| compound | space group | method | bulk modulus [GPa] |
|---|---|---|---|
| ReAgO$_{3}$ | No. 221 | ML-DFT-PBEsol | 247 |
| Mg$_{4}$AuSi$_{2}$B$_{5}$ | No. 164 | ML-DFT (r2SCAN) | 112 |
| Nb$_{2}$IrNaSe$_{4}$ | No. 156 | ML-DFT (r2SCAN) | 74 |
| ZrNbNiSi2 | C2/m | ML-DFT (r2SCAN) | 184 |